These calculated values have been blurred a little, so none is exact.

For reference, the approximate r2SCAN (VASP, relaxed) n-SBH change for B_Si at the a-Ti0.50Si0.50/Si contact (plane 3, site 2, 4 Si neighbours, sample 22) is 0.69 eV.
If you need the n-SBH change for Se in a void of the film (site 1, with 2 Ti and 4 Si as neighbours) at a contact of amorphous Ti0.50Si0.50 on Si, sample 11, approximate r2SCAN (VASP, relaxed) gives about 0.00 eV.
The approximate HSE06 + spin-orbit coupling n-SBH change for the B dopant occupying Si site 2 in plane 1 of an amorphous Co0.50Si0.50 contact to Si (3 Co and 4 Si nearest neighbors, sample 1) is about -0.05 eV.
The short answer is that the approximate HSE06 + spin-orbit coupling n-SBH change for Ga substituting for Ge in plane 5 (site 3, 1 Ge and 3 Si neighbors) at the a-Ti0.33(Si,Ge)0.67/Si0.5Ge0.5 interface, sample 4 is about 1.0 eV.
The short answer is that the approximate HSE06 (VASP, unrelaxed, k points: 2) n-SBH change for B for Si in plane 5 (site 2, with 4 Si as neighbours) at a contact of amorphous Ti0.50Si0.50 on Si, sample 5 is about 1.09 eV.
